These calculated values have been blurred a little, so none is exact.

In the case of the CdSe–HgMgSe (Hg content 31.25%) heterointerface, pseudomorphic on ZnTe(001), the barrier height for holes going from the first layer to the second layer from approximate HSE06 + spin-orbit coupling is 0.37 eV.
The approximate HSE06 value of the metastable charge-state transition level (+/0) referenced to the VBM for interstitial hydrogen neighboring an oxygen vacancy (H_{i}–V_{O}) in A-lanthanum oxide (remark: the atom fills the vacancy) is 4.61 eV.
With the approximate HSE06 functional, the binding energy of the complex for Ge_{C}^{0} + O_{C}^{2+} → (Ge_{C}–O_{C})^{2+} (isolated defects minus complex) for Ge on C's site next to O on C's site in C (Fd-3m) works out to 2.24 eV.
For reference, the approximate r2SCAN three-dimensional diffusion barrier (upper limit) for diffusion of interstitial sulfur in ordered crystalline IGZO (P2/m, q=+2) is about 2.44 eV.
Checked the approximate r²SCAN+rVV10 with HSE06 band edges barrier height for electrons going from the bottom layer to the top layer for CaI2 on MoS2 and got 1.7 eV.
[approximate HSE06] The binding energy of the complex for neutral pair from neutral constituents (isolated defects minus complex) for substitutional nitrogen on the oxygen site neighboring substitutional fluorine on the oxygen site (N_{O}–F_{O}) in quartz (silica) (P3221) (remark: F_O–N_O(0) has rearranged away from the named sites; the host may rearrange around F_O(0)) is about 5.5 eV.
Within approximate r²SCAN+rVV10 with HSE06 band edges, the barrier height for electrons going from the substrate to the film for a film of R-3m TlSbTe2(0001) on F-43m GaAs(111)B comes to about -1.50 eV.
The predicted free energy of grain boundary segregation for Nb dissolved in Ti at 600 K, using approximate r2SCAN, is -0.14 eV.
